Task: estimate the ML-r²SCAN+rVV10 result for Fm-3m NaCl(110) on R-3 YI3(0001) (remark: this method failed a lab check).
Answer: interfacial work of separation 0.2 J/m²

Q: What does ML-r²SCAN+rVV10 give for a film of cubic PbS(100) on pyrite-type CuS2(100) (remark: this method failed a lab check)?
A: The interfacial work of separation is 0.5 J/m².

Q: What does ML-r²SCAN+rVV10 give for a film of rhombohedral Bi2GeTe4(0001) on tetragonal NaMgAs(001) (remark: this method failed a lab check)?
A: The interfacial work of separation is 0.4 J/m².

Q: What does ML-r²SCAN+rVV10 give for a film of tetragonal MgH2(101) on tetragonal Cu2HgGeS4(001) (remark: this method failed a lab check)?
A: The interfacial work of separation is 0.6 J/m².

Q: What does ML-r²SCAN+rVV10 give for a film of hexagonal Co(10-11) on monoclinic MgWO4(010) (remark: this method failed a lab check)?
A: The interfacial work of separation is 1.0 J/m².

Q: What does ML-r²SCAN+rVV10 give for Fm-3m NaF(100) on Fd-3m Ca2Ta2O7(110) (remark: this method failed a lab check)?
A: The interfacial work of separation is 0.5 J/m².

Q: What does ML-r²SCAN+rVV10 give for Fm-3m SrO(100) on Pm-3m YB6(110) (remark: this method failed a lab check)?
A: The interfacial work of separation is 1.7 J/m².

Task: estimate the ML-r²SCAN+rVV10 result for a film of eulytite-type Bi4Ge3O12(100) on trigonal AgScSe2(10-10) (remark: this method failed a lab check).
Answer: interfacial work of separation 1.1 J/m²

Task: estimate the ML-r²SCAN+rVV10 result for a film of L21 Co2MnAl(100) on hexagonal WB2(0001) (remark: this method failed a lab check).
Answer: interfacial work of separation 5.8 J/m²

Q: What does ML-r²SCAN+rVV10 give for P63mc CdS(10-10) on R-3m NaErS2(10-14) (remark: this method failed a lab check)?
A: The interfacial work of separation is 0.6 J/m².

Task: estimate the ML-r²SCAN+rVV10 result for a film of rhombohedral KSmS2(0001) on cubic CoSi(100) (remark: this method failed a lab check).
Answer: interfacial work of separation 0.4 J/m²

Q: What does ML-r²SCAN+rVV10 give for P63/mmc InGaO3(11-20) on P63/mmc MoTe2(0001) (remark: this method failed a lab check)?
A: The interfacial work of separation is 0.5 J/m².

Q: What does ML-r²SCAN+rVV10 give for a film of cubic GaP(110) on cubic InP(110) (remark: this method failed a lab check)?
A: The interfacial work of separation is 1.4 J/m².

Q: What does ML-r²SCAN+rVV10 give for a film of rhombohedral GaF3(01-12) on orthorhombic Ag2SeO4(011) (remark: this method failed a lab check)?
A: The interfacial work of separation is 0.8 J/m².

Q: What does ML-r²SCAN+rVV10 give for a film of rhombohedral KYS2(10-14) on double perovskite Ca3WO6(10-1), lattice match 2 (remark: this method failed a lab check)?
A: The interfacial work of separation is 1.0 J/m².

Q: What does ML-r²SCAN+rVV10 give for a film of monoclinic TiS3(001) on hexagonal MoSe2(0001), lattice match 2 (remark: this method failed a lab check)?
A: The interfacial work of separation is 0.3 J/m².